Estimates from a network trained on simulations.

When amorphous Pt97K3 oxide is calculated with ML-r2SCAN with HSE06's shift (remark: a learned potential made the glass; this method failed a lab check), the predicted Tauc gap energy ET is 3.47 eV.